Values estimated by a neural network for known or invented materials (not first-principles results):

crystal  symmetry  functional  remark  largest spin moment within a sphere [μB]
Sr7Cu8MgO16  I-4m2  ML-r2SCAN  -  0.51
RuV3Mn3N  P-6m2  ML-r2SCAN  -  2.96
Mn3LuNd2Cs3S9  P-1  ML-r2SCAN+rVV10  4f moments left out  4.11
Ag11V10MgO31  Pbcm  ML-r2SCAN+U  -  0.54
Co4TaMg  F-43m  ML-r2SCAN  -  1.59
Cr3Ti3Zr4Mg2C8  R-3m  ML-r2SCAN  -  1.47
Ba2Ni2GeO2Se2  I4/mmm  ML-r2SCAN  -  0.79
NCoAu2  P4/mmm  ML-r2SCAN  -  1.76
V2MnMgO6  Cm  ML-r2SCAN+U  -  4.14
Co3Al2Pu5F35  Cm  ML-r2SCAN+U  -  3.60
CuMg(SO4)2  P-1  ML-r2SCAN+U  -  0.75
SnGaIrSr  R3m  ML-r2SCAN  -  0.22
Ca4FeNi2C5  C2/m  ML-r2SCAN  -  2.10
GaCoCa  P-62m  ML-r2SCAN  -  1.65
Al5Ir6Mn  Cmmm  ML-r2SCAN  -  3.88
EuAuSi3  I4mm  ML-r2SCAN  -  6.82
Ir3Co8Ga3Zr3Mg  P4/n  ML-r2SCAN  -  1.51
Sr2Cu6Ru2Au3  I4/m  ML-r2SCAN  -  0.80
Ir8ZrY3  R3m  ML-r2SCAN  -  0.24
Ba4Co7PdF25  P-1  ML-r2SCAN+U  -  2.78
EuBiZn2Sb2O2  P4mm  ML-r2SCAN  -  6.72
IrMn3  Cmmm  ML-r2SCAN  -  3.71
MoK3F7  Cm  ML-r2SCAN+U  -  1.16
Al5Ni6Cr  Cmmm  ML-r2SCAN  -  2.91